Task: estimate the ML-HSE06 hybrid DFT result for monoclinic CuNaO₃ (space group Cc).
Answer: estimated band gap E_g 2.19 eV

Q: What does ML-HSE06 hybrid DFT give for hexagonal Re₆InAlN₁₂ (space group P6₃22)?
A: The estimated band gap E_g is 0.70 eV.

Task: estimate the ML-HSE06 hybrid DFT result for orthorhombic WCr₅Y₄O₂₄ (space group Cmm2).
Answer: estimated band gap E_g 3.60 eV

Q: What does ML-HSE06 hybrid DFT give for triclinic CuLaTiS₃ (space group P1̄)?
A: The estimated band gap E_g is 1.06 eV.

Task: estimate the ML-HSE06 hybrid DFT result for monoclinic Ta₈Ca₃Ge₃As₂O₃₂ (space group P2₁).
Answer: estimated band gap E_g 4.34 eV

Task: estimate the ML-HSE06 hybrid DFT result for C10H10I2N2O8 (space group P21/c).
Answer: estimated band gap E_g 3.61 eV

Q: What does ML-GW (G0W0@r2SCAN) give for orthorhombic KC₂PO₄N₄H₆ (space group Fdd2)?
A: The estimated band gap E_g is 8.72 eV.

Task: estimate the ML-HSE06 hybrid DFT result for rhombohedral RhMo₂FeSrO₇ (space group R3).
Answer: estimated band gap E_g 1.49 eV

Task: estimate the ML-HSE06 hybrid DFT result for Cs2MgBr4 (space group Pnma).
Answer: estimated band gap E_g 5.47 eV

Task: estimate the ML-HSE06 hybrid DFT result for Cs2K2CdSb2 (space group R-3m).
Answer: estimated band gap E_g 1.36 eV

Q: What does ML-DD-r2SCANH give for monoclinic trisodium phosphate (Na₃PO₄) (space group P2₁)?
A: The estimated band gap E_g is 8.98 eV.

Q: What does ML-HSE06 hybrid DFT give for Lu3As7WSiO24 (space group P1)?
A: The estimated band gap E_g is 2.47 eV.

Q: What does ML-HSE06 hybrid DFT give for monoclinic Ga₂ZnAl₁₄Mg₇O₃₂ (space group Pm)?
A: The estimated band gap E_g is 6.14 eV.

Q: What does ML-HSE06 hybrid DFT give for cubic P₅Pd₃Pb₂S₅ (space group F4̄3m)?
A: The estimated band gap E_g is 0.00 eV.

Q: What does ML-HSE06 hybrid DFT give for trigonal Ta₂Cd₄O₉ (space group P3̄c1)?
A: The estimated band gap E_g is 3.88 eV.

Task: estimate the ML-HSE06 hybrid DFT result for Sc3SeTe2 (space group Immm).
Answer: estimated band gap E_g 0.00 eV

Task: estimate the ML-evGW0 result for tetragonal PuRb₄O₅ (space group I4).
Answer: estimated band gap E_g 3.76 eV

Task: estimate the ML-HSE06 hybrid DFT result for orthorhombic ZrY₂Sb₂Te₆Se₂ (space group Amm2).
Answer: estimated band gap E_g 0.60 eV

Task: estimate the ML-HSE06 hybrid DFT result for orthorhombic Pd₂Sr₃O₅ (space group Cmmm).
Answer: estimated band gap E_g 2.03 eV

Task: estimate the ML-HSE06 hybrid DFT result for Li2SrBi2 (space group P4/nmm).
Answer: estimated band gap E_g 0.00 eV

Q: What does ML-G0W0 with spin-orbit coupling give for orthorhombic BeK₂Po₂ (space group Ibam)?
A: The estimated band gap E_g is 2.78 eV.

Task: estimate the ML-HSE06 hybrid DFT result for monoclinic xenon dibromide (XeBr₂) (space group P2₁/c).
Answer: estimated band gap E_g 2.82 eV

Task: estimate the ML-HSE06 hybrid DFT result for Na2MgF4 (space group I4/mmm).
Answer: estimated band gap E_g 8.49 eV

Task: estimate the ML-HSE06 hybrid DFT result for rhombohedral NaSiB₃ (space group R3̄m).
Answer: estimated band gap E_g 2.74 eV